Estimates for ideal, clean interfaces

Calculations on the anti-Ruddlesden–Popper Ca4Bi2O(001)/cubic MgS(100) interface with ML-r²SCAN+rVV10 yield an ideal work of separation of 0.45 J/m².
Calculations on the cubic ScPd3(111)/hexagonal Ru(10-11) interface with ML-r²SCAN+rVV10 yield an ideal work of separation of 4.35 J/m².
With ML-r²SCAN+rVV10, we obtain for the trigonal Ni2In3(0001)/orthorhombic Ag3PS4(010) interface (remark: this method failed a lab check: work of separation) an ideal work of separation of 0.98 J/m².
Calculations on the cubic Cu3TaSe4(110)/orthorhombic PdS2(001) interface with ML-r²SCAN+rVV10 yield an ideal work of separation of 0.45 J/m².
Calculations on the orthorhombic Ni2Ge(100)/hexagonal Hf(10-11) interface with ML-r²SCAN+rVV10 yield an ideal work of separation of 3.91 J/m².
With ML-r²SCAN+rVV10, we obtain for Fd-3m ZrMo2(110) on Pa-3 SrN2O6(110) (remark: this method failed a lab check: work of separation) an ideal work of separation of 2.97 J/m².
Calculations on the orthorhombic Pd3Te2(021)/hexagonal CuS(0001) interface with ML-r²SCAN+rVV10 yield an ideal work of separation of 1.29 J/m².
Calculations on the cubic TiRu(110)/cubic FeSi(100) interface with ML-r²SCAN+rVV10 (remark: this method failed a lab check: work of separation) yield an ideal work of separation of 4.93 J/m².
Calculations on Pm-3n V3Si(100) on R-3m BaNiF6(11-20) with ML-r²SCAN+rVV10 (remark: this method failed a lab check: work of separation) yield an ideal work of separation of 3.62 J/m².
Calculations on Fm-3m VN(100) on Fm-3m Co(110) with ML-r²SCAN+rVV10 yield an ideal work of separation of 3.08 J/m².
Calculations on the tetragonal Sn(100)/cubic NbO(110) interface with ML-r²SCAN+rVV10 yield an ideal work of separation of 1.57 J/m².
With ML-r²SCAN+rVV10, we obtain for the hexagonal C(0001)/β-W(111) interface an ideal work of separation of 1.08 J/m².
With ML-r²SCAN+rVV10, we obtain for the fcc Th(111)/tetragonal CdAs2(100) interface (remark: this method failed a lab check: work of separation) an ideal work of separation of 1.92 J/m².
Calculations on the cubic Ca(111)/cubic AlP(111)B interface with ML-r²SCAN+rVV10 (remark: this method failed a lab check: work of separation) yield an ideal work of separation of 2.25 J/m².
Calculations on Pm-3n V3Ge(110) on Pm-3m TmAu(110) with ML-r²SCAN+rVV10 yield an ideal work of separation of 3.37 J/m².
Calculations on the fcc Al(100)/β-KBiS2(10-14) interface with ML-r²SCAN+rVV10 (remark: this method failed a lab check: work of separation) yield an ideal work of separation of 0.67 J/m².
Calculations on the trigonal Sb2Te(0001)/cubic PbS(111) interface with ML-r²SCAN+rVV10 (remark: this method failed a lab check: work of separation) yield an ideal work of separation of 0.33 J/m².
Calculations on P63/mmc Lu(0001) on I41md NbP(101) with ML-r²SCAN+rVV10 yield an ideal work of separation of 4.32 J/m².
Calculations on the trigonal PtSe2(0001)/hexagonal CaAgAs(10-10) interface with ML-r²SCAN+rVV10 (remark: this method failed a lab check: work of separation) yield an ideal work of separation of 0.79 J/m².
Calculations on the rhombohedral As(0001)/rhombohedral NaInS2(10-11) interface with ML-r²SCAN+rVV10 (remark: this method failed a lab check: work of separation) yield an ideal work of separation of 0.28 J/m².
Calculations on Fm-3m KCl(110) on P-4m2 AlInP2(001) [zincblende (100)] with ML-r²SCAN+rVV10 yield an ideal work of separation of 0.47 J/m².
Calculations on the TiO2(110) [P42/mnm]/rhombohedral CuInO2(01-12) interface with ML-r²SCAN+rVV10 yield an ideal work of separation of 0.65 J/m².
Calculations on the orthorhombic W2C(101)/trigonal ThCu2P2(0001) interface with ML-r²SCAN+rVV10 (remark: this method failed a lab check: work of separation) yield an ideal work of separation of 2.92 J/m².
With ML-r²SCAN+rVV10, we obtain for the interface between Cu3Au(111) and Si-terminated W5Si3(110) (remark: this method has passed no lab check, and failed one on pairs that react) an ideal work of separation of 2.71 J/m².
With ML-r²SCAN+rVV10, we obtain for the bcc Mo(110)/rhombohedral Sb2Te3(0001) interface (remark: this method failed a lab check: work of separation) an ideal work of separation of 2.01 J/m².
With ML-r²SCAN+rVV10, we obtain for the rhombohedral MoS2(0001)/rhombohedral Sb2TeSe2(0001) interface an ideal work of separation of 0.3 J/m².
Calculations on the rhombohedral RbTmO2(0001)/orthorhombic Pb3O4(110) interface with ML-r²SCAN+rVV10 yield an ideal work of separation of 0.65 J/m².
Calculations on the hexagonal Nb3S4(11-20)/orthorhombic PdSi(101) interface with ML-r²SCAN+rVV10 yield an ideal work of separation of 1.28 J/m².
With ML-r²SCAN+rVV10, we obtain for the C15 HfMo2(111)/tetragonal AgAlSe2(101) interface (remark: this method failed a lab check: work of separation) an ideal work of separation of 2.43 J/m².
Calculations on Pnma Co2Si(100) on P63/mmc InGaO3(0001) with ML-r²SCAN+rVV10 (remark: this method failed a lab check: work of separation) yield an ideal work of separation of 1.61 J/m².
Calculations on the tetragonal Hf3Si2(110)/tetragonal Nb5Te4(100) interface with ML-r²SCAN+rVV10 yield an ideal work of separation of 2.79 J/m².
Calculations on the fcc Pd(111)/cubic TiIr3(111) interface with ML-r²SCAN+rVV10 yield an ideal work of separation of 4.94 J/m².